BeSe(110) (F-43m) covered by Ti5Si4(100) (P4_12_12)
functional: ML-r²SCAN+rVV10 with HSE06 band edges
remark: this method failed a lab check
electron Schottky barrier: 1.35 eV

At6Li3Lu (C2)
functional: ML-r²SCAN+rVV10
remark: without LO-TO splitting
highest Γ-point phonon frequency: 239 cm^-1

Ag14BeCr2S11 (P-1)
functional: ML-HSE06
electronic contribution to the dielectric constant: 7.90

amorphous Al44Ti30Hf26 oxide
functional: ML-r²SCAN with HSE06's shift
remark: a learned potential made the glass; this method failed a lab check
predicted E_Tauc: 4.32 eV